Surrogate-model predictions

- monoclinic hafnia (#14), Cu–vacancy defect pair (Cuᵢ–v_O): estimated HSE06 pair binding energy (energy cost of separating the pair) for v_O (q = 0) + Cuᵢ (q = +1) ⇌ (v_O–Cuᵢ) (q = +1) 1.59 eV
- α-aluminum oxide, Mg–B defect pair (Mg_Al–B_Al): ML-HSE06 pair binding energy (energy cost of separating the pair) for neutral pair from neutral constituents 0.98 eV
- 3C-silicon carbide, vacancy-assisted diffusion of substitutional Zr on C sites, charge state -2: ML-estimated r²SCAN migration barrier 4.76 eV